Estimates, from a fitted model

Table. ML-estimated thermal conductivity [W/(m K)].
NaCeSiO$_{4}$: 2.82
In$_{2}$Te$_{2}$HBrCl$_{14}$: 0.464
SrH$_{4}$SO$_{6}$: 1.04
CsNa$_{2}$I$_{3}$: 0.67
PrCo4Sn3Sb9: 3.03
EuBr$_{2}$: 1.02
AgPSe$_{2}$: 0.76
Cu$_{0.04}$Ag$_{1.96}$GeS$_{3}$: 0.256
Fe$_{3}$P$_{0.94}$S$_{0.06}$: 4.77
Tb$_{6}$Mn$_{2}$Si$_{3}$O$_{19}$: 2.37
PbGeTe$_{3}$: 0.54
BaSnAs$_{2}$: 1.67
HfRuSb: 10.4
InAsRuSe$_{5}$: 1.08
ErPt$_{4}$As$_{2}$: 6.0
Yb8PrSb2PS19: 0.82
YbSbRu: 4.77
SrYPbO$_{3}$F: 1.57
YbTiPd (space group F$\bar{4}$3m): 8.0
CrHfTe3: 1.14
Ge$_{5}$Te$_{8}$: 2.62
Sr$_{3}$Y$_{2}$MoH$_{6}$O$_{12}$: 1.55
(NH$_{4}$)$_{2}$IrBr$_{6}$: 1.24
Be$_{2}$Na$_{4}$Se$_{6}$Sn: 0.99
Ca$_{0.01}$Mg$_{0.02}$Mn$_{0.873}$SiNi$_{0.097}$O$_{3}$: 2.87
Zr$_{6}$Os$_{20}$N$_{13}$: 21.0
YCoSb: 2.45
KLi$_{2}$PO$_{3}$ (space group Pnma): 1.99
InGeTe2.88S0.12: 0.64
BeAl1.97Cr0.03O4 (space group Pnma): 26.9
OIrSn: 9.1
Cd$_{0.97}$Mg$_{0.03}$SnP$_{2}$: 6.3